Surrogate-model predictions (not calculations).

MgGeN2(010) (Pna21) covered by Ti5Te4(110) (I4/m) by ML-r2SCAN+rVV10 with HSE06 band edges (remark: this method failed a lab check) → electron barrier 1.65 eV